Neural-network predictions for materials that may not exist (not calculations)

Compound; Space group; System; Functional; Remark; Result
ScSbPd3AuS8; No. 74; -; ML-DFT-r2SCAN; -; bulk modulus B 88 GPa
C2/c SrGa4O7(100) on P3221 SiO2(10-10); -; -; ML-r2SCAN+rVV10 with HSE06 band edges; -; band offset VBM(film) − VBM(substrate) 1.3 eV
amorphous C62Ti38 oxide; -; -; ML-r2SCAN+rVV10; a learned potential made the glass; gravimetric density 3.2 g/cm3
Te8PdRu2PtRh2; No. 155; neutral missing Te atom (v_Te), Te-rich; ML-r2SCAN+rVV10; -; defect formation enthalpy ΔHf 2.7 eV
Sr3MgZn2F12; No. 2; (0 0 1) slab; ML-DFT-r2SCAN; -; ionization potential 7.6 eV
CdGaSbSe; No. 160; Cd-site Li (Li_Cd); ML-r2SCAN+rVV10 with HSE06 band edges; further charges may be stable; (0/-) acceptor level above the valence band 0.0 eV
Sr5La5Nd3Tl3; No. 198; -; ML-DFT-r2SCAN; -; electron-phonon resistivity at 300 K 216 μΩ cm
FeCo2Ga on H-terminated diamond(001); -; -; ML-DFT-r2SCAN; -; interface energy per unit area 2.9 J/m²
C2H14F4O5SZr; No. 2; -; ML-r2SCAN+rVV10; -; average electron effective mass 27 m₀
Cs4Cd2GeSiO8; No. 26; -; ML-DFT-HSE06; -; estimated Eg 3.9 eV
Mn3GeO5; No. 4; -; ML-evGW0; -; estimated Eg 2.8 eV
TbGa5Sb2; No. 71; -; ML-DFT-r2SCAN; -; ħω_p 5.6 eV
Sr2CrPuO6; P-1; (001) surface; ML-DFT-r2SCAN; -; Ead of F using r²SCAN -1.3 eV
Rb3SrMg2F9; No. 164; -; ML-DFT-r2SCAN; -; average electron effective mass 0.5 m₀
ZnMn2WN4; Pmn21; -; ML-r2SCANh; without LO-TO splitting; highest phonon wavenumber at q = 0 (without LO–TO splitting) 870 cm-1
CdSiAs2; No. 122; H interstitial (H_i); ML-DD-RSH-CAM; further charges may be stable; (+/0) donor level above the valence band 1.0 eV
Zn5Ga2N4; Cmce; -; ML-DFT-r2SCAN; -; αV/3 at 300 K 10 ppm/K
Ta3In on amorphous Al2O3; -; -; ML-DFT-r2SCAN; a learned potential made the glass; unrelaxed Wad 1.2 J/m²
K3TlTe2O8; No. 15; -; ML-DFT-r2SCAN; -; average electron effective mass 0.9 m₀
La2Cl3; No. 12; -; ML-r2SCAN+rVV10; -; bulk modulus B 31 GPa
Cu3Ga3Si5As8S4; No. 82; carriers: holes; ML-HSE06 with spin-orbit coupling where it matters, averaged at 300 K, over all directions; -; HSE06 mean hole effective mass mh* 0.5 m₀
non-crystalline Ge–Sb–Te–Se (34 at.% Ge, 15 at.% Sb, 23 at.% Te and 28 at.% Se); -; -; ML-r2SCAN+D3; a learned potential made the glass; estimated bandgap without tail states 1.1 eV
Hg17S8O13; No. 1; -; ML-r2SCAN+rVV10; -; bulk modulus B 34 GPa
Fe5Pt2; No. 166; -; ML-DFT-r2SCAN; -; modulus of elasticity in shear 64 GPa